Learned estimates of DFT results for real and hypothetical materials (not first-principles results).

## non-crystalline In$_{6}$As$_{26}$Se$_{68}$
ML-r²SCAN results
remark: a learned potential made the glass
static dielectric constant: 12

## H$_{7}$Mg$_{2}$Rb$_{3}$ (space group I4/mmm, no. 139)
ML-r²SCAN results
bulk modulus: 25 GPa

## GeMn$_{2}$Zn$_{6}$ (space group C2/m, no. 12), neutral Zn monovacancy, Zn-rich
ML-r²SCAN results
formation energy: 0.4 eV

## Ta5B6 on BeTe(001)
ML-r²SCAN results
interface energy: 2.0 J/m²

## Ba3Zr2S7 (space group P3112)
ML-r²SCAN+rVV10 results
hole mass: 1.6 m_e

## Sc3RuC4 on c-BN(001)
ML-r²SCAN results
interface energy: 2.2 J/m²

## O$_{8}$RuSSe (space group P$\bar{1}$, no. 2)
ML-r²SCAN+rVV10 results
remark: without LO-TO splitting
highest zone-center phonon: 1129 cm⁻¹

## As$_{4}$Ga$_{6}$Ge$_{3}$ (space group I$\bar{4}$2m, no. 121)
ML-r²SCAN results
shear modulus: 43 GPa

## ReGaSi (space group P4/nmm), interstitial Na
an ML model of the study of a defect (r²SCAN, against HSE06's band edges) results
remark: further charges may be stable
defect's formation energy in mid-gap, under the growth that favours it: 5.2 eV

## non-crystalline Si$_{3}$As$_{14}$Te$_{73}$Se$_{10}$
ML-r²SCAN+D3 results
remark: a learned potential made the glass
formation energy: 0.1 eV/atom

## C$_{34}$H$_{22}$Te$_{4}$O$_{8}$ (space group P$\bar{1}$, no. 2)
ML-r²SCAN+rVV10 results
electron effective mass: 4 electron masses

## Ru$_{3}$Al on top of Al$_{2}$O$_{3}$, with 7 interfacial O atoms per nm²
ML-r²SCAN results
remark: a learned potential made the glass; this method failed a lab check
effective work function: 5.2 eV

## LaVON2 (space group P1)
ML-r²SCAN results
hole mass: 1.6 m_e

## GaGeSe (space group P$\bar{3}$m1, no. 164), Ge monovacancy
ML-r²SCAN+rVV10 with HSE06 band edges results
remark: further charges may be stable
transition level above valence band (0/-1): 0.1 eV

## cubic ScNiBi (100) with a hexagonal Co (0001) overlayer
ML-r²SCAN+rVV10 with HSE06 band edges results
remark: this method failed a lab check
electron barrier: 0.2 eV

## AsKPtS$_{2}$ (space group P2$_{1}$, no. 4), S monovacancy
ML-HSE results
remark: further charges may be stable
transition level above valence band (+1/0): 0.5 eV